Estimated by a model fitted to DFT

estimated r²SCAN+rVV10 gives Pnma MoGe2(100) on Pnma PdGe(011) a work of separation per unit area of 2.42 J/m^2.
estimated r²SCAN+rVV10 predicts that cubic YSe(100) covered by tetragonal V3B2(110) has a work of separation per unit area of 2.57 J/m^2.
estimated r²SCAN+rVV10 gives tetragonal HfSiS(001) covered by cubic LaH2(111) a work of separation per unit area of 1.23 J/m^2.
estimated r²SCAN+rVV10 gives 4H SiC(11-20) covered by β-Ta2N(10-10) (remark: this method failed a lab check: work of separation) a work of separation per unit area of 3.89 J/m^2.
estimated r²SCAN+rVV10 gives P63/mmc AlTi4N3(0001) on Pm-3m SrHg(100) a work of separation per unit area of 2.61 J/m^2.
estimated r²SCAN+rVV10 predicts that P63/mmc Zn(10-10) on R-3c TeO3(01-12) (remark: this method failed a lab check: work of separation) has a work of separation per unit area of 3.33 J/m^2.
estimated r²SCAN+rVV10 predicts that tetragonal MgSiAs2(101) covered by cubic GaSb(100) has a work of separation per unit area of 1.1 J/m^2.
estimated r²SCAN+rVV10 gives pyroxene-type BiGaO3(010) covered by rhombohedral Bi4Se3(0001) (remark: this method failed a lab check: work of separation) a work of separation per unit area of 0.27 J/m^2.
estimated r²SCAN+rVV10 gives loellingite FeAs2(010) covered by hexagonal Hf2S(0001) (remark: this method failed a lab check: work of separation) a work of separation per unit area of 3.31 J/m^2.
estimated r²SCAN+rVV10 gives orthorhombic SrSn(010) covered by tetragonal NbP(103) a work of separation per unit area of 1.21 J/m^2.
estimated r²SCAN+rVV10 predicts that orthorhombic MoP2(021) covered by monoclinic Pd7Se2(001) has a work of separation per unit area of 2.42 J/m^2.
estimated r²SCAN+rVV10 predicts that CsCl-type PrCd(111) covered by hexagonal TaB2(0001) has a work of separation per unit area of 3.24 J/m^2.